Surrogate-model predictions

- hexagonal La2O3, nearest-neighbor pair of a vacant oxygen site and silver substituting for lanthanum: surrogate HSE06 (remark: shallow levels aren't counted) location of ε(0/-1) above the valence band edge 4.07 eV
- wurtzite GaN, Ni_Ga-P_N pair: ML-predicted HSE06 (remark: shallow levels aren't counted) ε(0/-1) referenced to the valence band edge 1.39 eV
- alpha-Al2O3 in R-3c, Fe_i defect as a nearest neighbour of the Mn_i defect: ML-predicted HSE06 (remark: shallow levels aren't counted) location of ε(+7/+6) above the valence band edge 0.11 eV
- wurtzite BeO, Lu_Be-N_O pair: surrogate HSE06 (remark: shallow levels aren't counted) transition level above valence band (+2/+1) 0.95 eV
- beta-Si3N4, nearest-neighbour pair of the Mg_Si substitutional defect and interstitial Mn: estimated HSE06 (remark: shallow levels aren't counted) location of ε(0/-1) above the valence band edge 3.01 eV
- polar orthorhombic HfO2, aluminum replacing a hafnium atom paired with iron on the hafnium site: surrogate HSE06 (remark: shallow levels aren't counted) transition level above valence band (0/-1) 1.29 eV
- zinc-blende GaP in F-43m, 1NN complex of the K_Ga substitutional defect with a single Sc atom replacing Ga: ML-predicted HSE06 (remark: shallow levels aren't counted) E(0/-1) − E_VBM 0.66 eV
- tetragonal rutile SnO2, Cu at a site normally held by Sn next to Zr occupying one Sn site: ML-predicted HSE06 (remark: shallow levels aren't counted) transition level above valence band (+1/0) 0.49 eV
- 4H-SiC in P63mc, nearest-neighbour configuration of a single As atom replacing C and a single In atom replacing Si: estimated HSE06 (remark: shallow levels aren't counted) +1/0 ionization level above the VBM 0.1 eV
- cuprite Cu2O, nearest-neighbor pair of interstitial F and a missing Cu atom: ML-estimated HSE06 (remark: shallow levels aren't counted) (+1/0) level measured from the valence band maximum 0.01 eV
- cubic CeO2, Cl_O substitutional defect immediately neighbouring the La_Ce substitutional defect: ML-predicted HSE06 (remark: shallow levels aren't counted) ε(+2/0) above the valence band maximum 0.76 eV
- 2H-MoS2, boron atom occupying a molybdenum site beside silver at a molybdenum site: ML-HSE06 (remark: shallow levels aren't counted) (-2/-3) level measured from the valence band maximum 1.03 eV